Machine-learning estimates, not calculations

Crystal & Case & Method & Complex binding energy, Ga_O(+2) + N_i(+1) → Ga_O–N_i(+3) [eV] \\
\hline
α-quartz SiO2 & Ga atom occupying an O site next to an extra, interstitial N atom & ML-predicted HSE06 & 2.22 \\